These calculated values have been blurred a little, so none is exact

approximate HSE06 hybrid DFT predicts that the Mg_{Al}–Mg_{Al} center in aluminum nitride has a donor level (+1/0) below E_c of 5.44 eV.